Surrogate-model predictions

Ru5Si3(100)/Pt(110) stack / ML-r²SCAN+rVV10 / work of separation: 4.8 J/m²
ZrSiS(001)/AlF3(01-12) stack / ML-r²SCAN+rVV10 (remark: this method failed a lab check: work of separation) / work of separation: 0.5 J/m²
CuAu(101)/matlockite-structured LaOBr(001) / ML-r²SCAN+rVV10 (remark: this method failed a lab check: a work of adhesion's change between two substrates) / work of separation: 0.4 J/m²
HfB12(110)/GeS(001) stack / ML-r²SCAN+rVV10 (remark: this method failed a lab check: work of separation) / work of separation: 1.3 J/m²
CuPd(110)/Y-terminated aluminium diboride-structured YB2(11−21) / ML-r²SCAN+rVV10 (remark: this method has passed no lab check, and failed one on pairs that react) / work of separation: 2.9 J/m²
Pm-3m LaPb3(100) on Pm-3m CsHgF3(100) / ML-r²SCAN+rVV10 (remark: this method failed a lab check: work of separation) / work of separation: 3 J/m²
Pm-3m HfIr3(100) on I-4 Zr3Te(100) / ML-r²SCAN+rVV10 / work of separation: 4.9 J/m²
NbIr(110)/MoSi2(101) stack / ML-r²SCAN+rVV10 / work of separation: 4.8 J/m²
Y(0001)/Ti-terminated 312 MAX-structured Ti3AlC2(0001) / ML-r²SCAN+rVV10 (remark: this method has passed no lab check, and failed one on pairs that react) / work of separation: 3 J/m²
V2C(110)/RbI(100) stack / ML-r²SCAN+rVV10 (remark: this method failed a lab check: work of separation) / work of separation: 0.6 J/m²
KPrO2(0001)/Bi2Te2S(0001) stack / ML-r²SCAN+rVV10 / work of separation: 0.4 J/m²
Mg(0001)/fluorite-structured SrF2(111) / ML-r²SCAN+rVV10 (remark: this method failed a lab check: a work of adhesion's change between two substrates) / work of separation: 0.3 J/m²
Ta2C(0001)/CdAs2(100) stack / ML-r²SCAN+rVV10 (remark: this method failed a lab check: work of separation) / work of separation: 3 J/m²
ZrIr3(110)/Ti3Al(0001) stack / ML-r²SCAN+rVV10 / work of separation: 5.7 J/m²
cubic CuI(100)/Cu2CdGeTe4(001) stack / ML-r²SCAN+rVV10 / work of separation: 0.8 J/m²
Ni2Si(001)/K3Bi(0001) stack / ML-r²SCAN+rVV10 (remark: this method failed a lab check: work of separation) / work of separation: 1 J/m²
Mg(0001)/LaPt2(110) stack / ML-r²SCAN+rVV10 / work of separation: 2.4 J/m²
Nb5Ge3(110)/ferroelectric orthorhombic HfO2(100) stack / ML-r²SCAN+rVV10 (remark: this method failed a lab check: work of separation) / work of separation: 2 J/m²
LaTaO4(100)/LaRhO3(100) stack / ML-r²SCAN+rVV10 / work of separation: 1.4 J/m²
NiSb2(010)/LuRh2(100) stack / ML-r²SCAN+rVV10 / work of separation: 3 J/m²
Pnma PdSi(011) on I222 Ag2BaSnS4(010) / ML-r²SCAN+rVV10 (remark: this method failed a lab check: work of separation) / work of separation: 1 J/m²
MoN(11-20)/Sr2Ru3O10(100) stack / ML-r²SCAN+rVV10 / work of separation: 2.7 J/m²
Pt(111)/Ti(0001) stack / ML-r²SCAN+rVV10 / work of separation: 6.5 J/m²
RbO(001)/TiNiSn(110) stack / ML-r²SCAN+rVV10 / work of separation: 0.5 J/m²
Ta(110)/Ag2BaSnSe4(010) stack / ML-r²SCAN+rVV10 (remark: this method failed a lab check: work of separation) / work of separation: 2.4 J/m²
cubic ZrO2(110)/YAlO3(001) stack / ML-r²SCAN+rVV10 / work of separation: 2.1 J/m²
MnSb(10-10)/SrRuO3(010) stack / ML-r²SCAN+rVV10 / work of separation: 2.2 J/m²
CuAl(10-1)/NaCl(100) stack / ML-r²SCAN+rVV10 (remark: this method failed a lab check: work of separation) / work of separation: 0.5 J/m²
ZnAs2(010)/BP(110) stack / ML-r²SCAN+rVV10 / work of separation: 0.9 J/m²
CuAu3(111)/Cu(111) stack / ML-r²SCAN+rVV10 / work of separation: 2.9 J/m²
P-6m2 MoP(0001) on I4/mcm Ta5Ge3(101) / ML-r²SCAN+rVV10 / work of separation: 4.7 J/m²
Pmmn Ag3Sn(021) on Fm-3m LaTe(100) / ML-r²SCAN+rVV10 / work of separation: 1.3 J/m²